Estimates for ideal, clean interfaces

When VN (100) [Fm-3m] with a NbP (001) [I41md] overlayer is calculated with surrogate r2SCAN+rVV10, the work of separation is 3.21 J/m². We ran surrogate r2SCAN+rVV10 on CaCN2 (01-12) [R-3m] with a Cu3Au (100) [Pm-3m] overlayer (remark: this method failed a lab check: work of separation) and found that its work of separation is 0.88 J/m². We ran surrogate r2SCAN+rVV10 on LaSF (001) [P4/nmm] with a MgS (100) [Fm-3m] overlayer and found that its work of separation is 0.35 J/m². When Ag (100) [Fm-3m] with a Ni (110) [Fm-3m] overlayer is calculated with surrogate r2SCAN+rVV10, the work of separation is 2.77 J/m². When Ti3InN (100) [Pm-3m] with a NbRu (111) [P4/mmm] overlayer is calculated with surrogate r2SCAN+rVV10, the work of separation is 4.21 J/m². We ran surrogate r2SCAN+rVV10 on Cu2CdGeTe4 (103) [I-42m] with a ScSe (100) [Fm-3m] overlayer (remark: this method failed a lab check: work of separation) and found that its work of separation is 0.95 J/m². When Be (0001) on a TaN-terminated Ta2N (11−21) (ε-Fe2N structure) substrate is calculated with surrogate r2SCAN+rVV10 (remark: this method has passed no lab check, and failed one on pairs that react), the work of separation is 3.67 J/m². We ran surrogate r2SCAN+rVV10 on Fd-3m MgCu2(111) on P63/mmc WSe2(0001) (remark: this method failed a lab check: work of separation) and found that its work of separation is 0.87 J/m².